Machine-learning estimates, not calculations

## diamond, Ga_C-Si_C pair
estimated HSE06 results
binding energy (positive if they attract) (Fermi level at the conduction band's bottom): -2.82 eV

## SiGe, ordered as zinc blende (the real alloy is random), In occupying one Ge site immediately neighbouring one Sb atom in place of a host Si atom
estimated HSE06 results
binding energy (positive if they attract) (Fermi level at mid-gap): 0.5 eV

## β-Ga2O3, Cu on Ga's site next to Mo on Ga's site
surrogate HSE06 results
energy lowering upon pairing, Cu_Ga(-2) + Mo_Ga(+1) → Cu_Ga–Mo_Ga(-1): 1.01 eV

## bixbyite In2O3 (space group Ia-3), I on O's site next to interstitial H
surrogate HSE06 results
binding energy associated with I_O(+3) + H_i(+1) → I_O–H_i(+4): -0.8 eV

## alpha-Ge, nearest-neighbor pair of Zn on the Ge site and Ga substituting for Ge
ML-HSE06 results
energy lowering upon pairing, Ga_Ge(-1) + Zn_Ge(-2) + h⁺ → Ga_Ge–Zn_Ge(-2): -0.38 eV

## 4H-SiC, S substituting for C adjacent to one Li atom in an interstitial position
ML-HSE06 results
binding energy in the neutral charge state: 1.13 eV

## zinc-blende InP (space group F-43m), substitutional La on the In site immediately neighbouring Ga occupying one P site
ML-predicted HSE06 results
pair binding energy at total charge 0: 0.19 eV

## c-BN, Cl on N's site next to P on B's site
ML-HSE06 results
equilibrium binding energy at the valence band's top: -3.1 eV